Estimated by a model fitted to DFT

At the ML-HSE06 level, the K_i defect as a nearest neighbour of the Ge-on-Si substitution in 3C-SiC shows a binding energy (positive if they attract) (Ge_Si(0) + K_i(+1) → Ge_Si–K_i(+1)) of 0.06 eV.

At the ML-predicted HSE06 level, the Sb_Si substitutional defect in the first coordination shell of the In-on-Si substitution in SiGe, ordered as zinc blende (the real alloy is random) shows a binding energy when E_F lies at the conduction band's bottom of 0.2 eV.

At the ML-estimated HSE06 level, substitutional La on the Al sublattice next to S replacing an O atom in rhombohedral LaAlO3 shows a binding energy of the pair in charge state +2 of 0.89 eV.

At the ML-estimated HSE06 level, Ta occupying one Hf site paired with Li at an interstitial site at nearest-neighbour distance in monoclinic HfO2 shows a neutral-state association energy of 0.82 eV.

According to surrogate HSE06, the F_O-Zn_Al complex in θ-Al2O3 has a charge-neutral pair binding energy of 6.43 eV.

According to ML-HSE06, the Ge_Si-Ni_i complex in silicon has a binding energy (positive if they attract) (between neutral defects) of -0.07 eV.

At the ML-predicted HSE06 level, the Ba_Ga substitutional defect as a nearest neighbour of Hf occupying one Ga site in wurtzite GaN shows a complex binding energy for total charge 0 of 0.59 eV.

According to ML-HSE06, a nearest-neighbor pair of sodium replacing a lanthanum atom and carbon replacing a lanthanum atom in hexagonal La2O3 has a charge-conserving binding energy for C_La(-1) + Na_La(-2) → C_La–Na_La(-3) of 0.17 eV.